ML-r²SCAN predicts that Pd3Ru3C4 (C2/c) has a mean linear CTE at 300 K of 7.2 ppm/°C.

ML-r²SCAN, quasi-harmonic to first order predicts that Hf21Ti4Mn2O53 (Fmmm) has a mean linear thermal expansion coefficient at 300 K from r2SCAN of 5.8 ppm/°C.

ML-r²SCAN gives AgEuO2 (R-3m) a mean linear CTE at 300 K of 4.3 ppm/°C.

ML-r²SCAN gives AgB2 (No. 175) a mean linear CTE at 300 K of 10.3 ppm/°C.